These calculated values have been blurred a little, so none is exact

1. ordered Hf$_{0.5}$Zr$_{0.5}$O$_{2}$ [#7], pair made of a Ti-on-Hf substitution and an Y-on-Hf substitution, an ordered alloy: approximate HSE06 E$_{bind}$ (isolated defects minus complex) for Fermi level at the conduction band minimum -0.43 eV
2. monoclinic HfO2 [P21/c], N on O's site next to Sn on Hf's site: approximate HSE06 E$_{bind}$ (isolated defects minus complex) for neutral defects 0.24 eV